Surrogate-model predictions

## I-42d CuGaSe2(110) with a Pmmn RuB2(110) overlayer
ML-r2SCAN+rVV10 results
remark: this method failed a lab check: work of separation
ideal work of separation: 1.61 J m-2

## Fm-3m TiC(100) on P4/nmm SrHCl(001)
ML-r2SCAN+rVV10 results
remark: this method failed a lab check: work of separation
ideal work of separation: 0.28 J m-2

## Fm-3m HgF2(111) with a Cmc21 BaMgF4(010) overlayer
ML-r2SCAN+rVV10 results
ideal work of separation: 0.58 J m-2

## Mo(110)/Mo5Si3(101) (W5Si3 type) interface
ML-r2SCAN+rVV10 results
remark: this method has passed no lab check, and failed one on pairs that react
ideal work of separation: 4.67 J m-2

## Pm-3m Cu3Au(111) with a Pnma Fe3C(010) overlayer
ML-r2SCAN+rVV10 results
ideal work of separation: 3.4 J m-2

## Pm-3m VTc(110) with a Fd-3m LaRh2(110) overlayer
ML-r2SCAN+rVV10 results
ideal work of separation: 4.37 J m-2

## Im-3m Cr(111) on R-3m PdCoO2(01-12)
ML-r2SCAN+rVV10 results
ideal work of separation: 3.42 J m-2

## Pnma IrSi(101) with a P21212 Pd7Se4(110) overlayer
ML-r2SCAN+rVV10 results
ideal work of separation: 2.56 J m-2

## I4/mcm Mo5Ge3(110) with a P4/nmm ZrS(001) overlayer
ML-r2SCAN+rVV10 results
ideal work of separation: 1.92 J m-2

## Pnma SnSe(100) with a Cmce P(010) overlayer
ML-r2SCAN+rVV10 results
ideal work of separation: 0.37 J m-2

## P42/mnm GeO2(100) with a Pnma MgB4(100) overlayer
ML-r2SCAN+rVV10 results
ideal work of separation: 1.42 J m-2

## I4/mmm In(001) on Pnma BaBr2(101)
ML-r2SCAN+rVV10 results
remark: this method failed a lab check: work of separation
ideal work of separation: 0.28 J m-2